Estimated by a model fitted to DFT

ML-HSE06 predicts that Br on O's site next to La on Hf's site in o-HfO2 in Pca21 (remark: shallow levels aren't counted) has a 0/-2 level, VBM-referenced of 5.28 eV.
ML-estimated HSE06 predicts that a vanadium atom occupying a carbon lattice site neighboring chromium in an interstitial position in 3C-SiC in #216 (remark: shallow levels aren't counted) has a transition level ε(+2/+3) measured from the VBM of 0.51 eV.
ML-HSE06 gives interstitial beryllium paired with a chlorine interstitial in monoclinic ZrO2 (remark: shallow levels aren't counted) a ε(+2/+1) referenced to the valence band edge of 2.95 eV.
estimated HSE06 gives Mo at a site normally held by B directly beside O at a site normally held by N in bulk hexagonal BN (remark: shallow levels aren't counted) a thermodynamic charge transition level (0/-1) from the valence band of 5.11 eV.
ML-estimated r2SCAN gives the interstitial Br atom in the +3 charge state in α-quartz SiO2 a kinetic barrier to long-range diffusion of 0.77 eV.
estimated HSE06 predicts that Lu on Zr's site next to a vacancy of Zr in Hf0.5Zr0.5O2 in hafnia's polar orthorhombic form, with Hf and Zr in alternate (001) planes has a E_B (neutral) of 0.82 eV.
ML-HSE06 gives the B_Ti-Nb_Ti complex in rutile TiO2 in P42/mnm a binding energy (positive if they attract) (Fermi level at the host's own trapped hole's level) of 0.16 eV.
ML-HSE06 gives Si on Sr's site next to interstitial F in tetragonal SrTiO3 in I4/mcm (remark: shallow levels aren't counted) a transition level above valence band (+3/+2) of 0.48 eV.
estimated HSE06 gives the nearest-neighbour pair of an interstitial Li atom and substitutional Fe on the Al site in 2H-AlN a binding energy for E_F pinned at the conduction band's bottom of 1 eV.
ML-predicted HSE06 predicts that C in place of one Ga atom paired with Ta substituting for Ga in wurtzite GaN has a binding energy evaluated at the conduction band's bottom of 1.12 eV.
ML-estimated HSE06 predicts that As on Si's site next to Be on Ge's site in SiGe, ordered as zinc blende (the real alloy is random) has an energy gain upon As_Si(+1) + Be_Ge(-2) → As_Si–Be_Ge(-1) of 0.96 eV.
estimated HSE06 gives a nearest-neighbor pair of interstitial F and Ti replacing a Sn atom in α-SnO in P4/nmm a binding energy (Fermi level at the conduction band's bottom) of 0.21 eV.